Machine-learning estimates, not calculations

Within surrogate r2SCAN+rVV10, Y5Ge3(0001) deposited on Ir(100) is found to have a W_sep of 4.4 J/m^2.

ThN(111) deposited on cubic La(111) was studied in surrogate r2SCAN+rVV10, where its W_sep equals 2.54 J/m^2.